# Output of a DFT surrogate

Within ML-r2SCAN, monoclinic Fe2Co5Ge5O16 in P2_1, #4 is found to have a shear modulus of 52 GPa.
cubic Mg2Ge(111) on top of cubic BaS(100) was studied in ML-r2SCAN+rVV10 (remark: this method failed a lab check), where its work of separation equals 0.64 J/m².
orthorhombic PrPdSn (201) in Pnma, #62 was studied in ML-r2SCAN, where its work function equals 3.33 eV.
The (100) surface of ZnAl2Se2S2 in C2 was studied in ML-r2SCAN+rVV10, where its surface energy equals 0.76 J/m2.
Within ML-r2SCAN, non-crystalline Ga0.91Zr0.05Al0.04O1.525 (remark: a learned potential made the glass) is found to have a static dielectric constant of 11.6.
Al0.625Ga0.375As/In0.875Ga0.125As0.9375P0.0625 on GaAs(001) was studied in ML-HSE06 + spin-orbit coupling (remark: this method failed a lab check), where its electron barrier from the first layer into the second equals -0.89 eV.
tetragonal Rh2C3Te3 (110) in I4/mmm, #139 was studied in ML-r2SCAN+rVV10, where its surface energy equals 0.38 J/m2.
Within ML-r2SCAN+rVV10, hexagonal MoS2(0001) on top of 413 MAX phase AlTi4N3(0001) (remark: this method failed a lab check) is found to have a work of separation of 2.39 J/m².